# Values estimated by a neural network for real and hypothetical materials

We ran ML-DFT-r2SCAN on a MgGa₂O₂(0 2 1) slab in Cm, monoclinic and found that its work function is 3.90 eV.

When a Ta₆RuRh(0 0 1) slab in I4/mmm, tetragonal is calculated with ML-DFT-r2SCAN, the work function is 3.89 eV.

When a Ta₃RuRh₂(1 0 0) slab in P4/mmm, tetragonal is calculated with ML-DFT-r2SCAN, the work function is 4.08 eV.

We ran ML-DFT-r2SCAN on the (101) surface of Sc3RhB2 in Pnma and found that its work function is 3.06 eV.

When the (110) surface of Lu2Sc4Ga3C3 in Cmcm is calculated with ML-DFT-r2SCAN, the work function is 3.18 eV.

When a Ta₅Pd₂(011̄2) slab in P3₁21, trigonal is calculated with ML-DFT-r2SCAN, the work function is 4.26 eV.

When a MgRh₂In(1 0 0) slab in I4/mmm, tetragonal is calculated with ML-DFT-r2SCAN, the work function is 4.36 eV.

When a Ti₃SbTe₇Rh₃S₆(0001) slab in R3m, rhombohedral is calculated with ML-DFT-r2SCAN, the work function is 5.39 eV.